P6$_3$mc ZnO (11-20)/P6$_3$mc ZnO (0001)B junction, coincidence cell 3 / ML-r2SCAN+rVV10 / interface dipole: 0.32 eV
P-43m Cu$_3$VSe$_4$ (110)/F-43m GaAs (110) junction, coincidence cell 2 / ML-r2SCAN+rVV10 / interface dipole: -0.21 eV
I-42d ZnSnP$_2$ (100)/F-43m AgI (110) junction, coincidence cell 2 / ML-r2SCAN+rVV10 / interface dipole: -0.28 eV
Fm-3m AgCl (100)/R-3 MgTiO$_3$ (0001) junction / ML-r2SCAN+rVV10 / interface dipole: 1.22 eV
Pm-3m PrMg (110)/Fd-3m Si (110) junction / ML-r2SCAN+rVV10 / interface dipole: -1.49 eV
Im-3m Mo(110) on P63/mmc WS2(0001) / ML-r2SCAN+rVV10 / interface dipole: 0.03 eV
Fm-3m LiF (100)/Cmc2$_1$ Gd$_3$GaO$_6$ (110) junction / ML-r2SCAN+rVV10 / interface dipole: -0.11 eV
Cmc21 ZrGeTe4(010) on Cmcm InPO4(001), fit 3 / ML-r2SCAN+rVV10 / interface dipole: -0.53 eV
I4/mmm In (101)/Cc Cu$_2$GeSe$_3$ (010) junction / ML-r2SCAN+rVV10 / interface dipole: -0.89 eV
Fm-3m TiN(100) on R-3m KTbS2(10-14) / ML-r2SCAN+rVV10 / interface dipole: 0.11 eV
Cmcm YGe (001)/Cmc2$_1$ SrBi$_2$Ta$_2$O$_9$ (100) junction / ML-r2SCAN+rVV10 / interface dipole: -2.14 eV
Fm-3m Cu(110) on R-3m Ca2PI(10-14) / ML-r2SCAN+rVV10 / interface dipole: 1.60 eV
Fm-3m AcH$_2$ (110)/P4$_2$/mnm NiF$_2$ (100) junction / ML-r2SCAN+rVV10 / interface dipole: -3.38 eV
Pm-3m SrTl (100)/I4/mmm Sr$_4$As$_2$O (001) junction / ML-r2SCAN+rVV10 / interface dipole: 1.31 eV
Pm-3m ScF$_3$ (110)/Ia-3 Dy$_2$O$_3$ (110) junction / ML-r2SCAN+rVV10 / interface dipole: 3.45 eV
Pm-3m RbCaF$_3$ (110)/P-43m Cu$_3$VS$_4$ (110) junction / ML-r2SCAN+rVV10 / interface dipole: -0.37 eV